These calculated values have been blurred a little, so none is exact.

If approximate r²SCAN is used for interstitial Al diffusion in zircon-type ZrSiO₄ (q=+3), the resulting upper limit of the migration energy for three-dimensional diffusion is about 2.1 eV.
As for interstitial Cr diffusion in polar orthorhombic HfO₂ (q=0, unpaired electrons: 2) (remark: If the spin changes on the way, to 4 unpaired electrons, the barrier in r2SCAN could be as low as 1.75 eV; If the spin changes on the way, to 4 unpaired electrons, the barrier in HSE06 could be as low as 1.60 eV), the upper limit of the migration energy for three-dimensional diffusion with approximate r²SCAN comes out at about 3.84 eV.
Using approximate r²SCAN, we find that the upper bound on the migration barrier in the (2 0 1) plane for the F–vacancy pair moving on the O sublattice in β-Ga₂O₃ (q=+1) is about 4.0 eV.
If you need the upper limit of the migration energy for three-dimensional diffusion for interstitial Ru diffusion in hexagonal La₂O₃ (q=+1, unpaired electrons: 1), approximate r²SCAN gives 2.5 eV.
Turning to Y migration by the vacancy mechanism in HfO2 (P21/c, monoclinic, on Hf's site, paired with a vacancy of Hf, charge -5) (remark: The guest and the vacancy have formal charges of one sign, so they may repel, and be kept together only by the definition), the approximate r²SCAN upper limit of the migration energy for three-dimensional diffusion amounts to about 4.27 eV.
For interstitial Ca diffusion in wurtzite AlN (q=+2), the upper limit of the migration energy for three-dimensional diffusion expected from approximate r²SCAN is about 1.9 eV.
Approximate r²SCAN puts the upper limit of the migration energy for three-dimensional diffusion for interstitial Zr diffusion in α-quartz GeO₂ (q=+4) at about 1.10 eV.
According to approximate r²SCAN, the upper bound on the migration barrier in the (0 0 1) plane for interstitial Ta diffusion in rutile SnO₂ (q=+5) (remark: r2SCAN's barrier changed by -0.42 eV from the smaller supercell to the larger, so it may not be converged in the cell's size; The lowest form's or the saddle's largest moves, in the smaller cell and then in HSE06, add up to over 0.8 Å, so HSE06's value is less sure) equals 1.57 eV.
Method: approximate r²SCAN; property: upper limit of the migration energy for three-dimensional diffusion; structure: interstitial B diffusion in ordered crystalline InGaZnO₄ (q=+3); value: about 4.34 eV.
As for Si migration by the interstitial mechanism in HfZrO4 (Pc, ordered ferroelectric, charge +4), the upper bound on the migration barrier in the (0 1 0) plane with approximate r²SCAN comes out at 2.62 eV.
